# Output of a DFT surrogate

Calculations on a neutral nickel vacancy in C1 Ni3 [Pnma] (Ni-rich) with ML-DFT (r2SCAN) yield a formation enthalpy of 1.14 eV.
With ML-hybrid DFT (HSE06), we obtain for Na7 Nb1 O6 [R3] a static k value of 9.5.